Task: estimate the ML-DFT (r2SCAN) result for amorphous 68.5SnO2·22.8SiO2·8.7B2O3 (remark: a learned potential made the glass).
Answer: DC dielectric constant 10.5

Task: estimate the ML-DFT (r2SCAN) result for a-Si0.72Bi0.28O0.589N0.847 (remark: a learned potential made the glass).
Answer: DC dielectric constant 11.6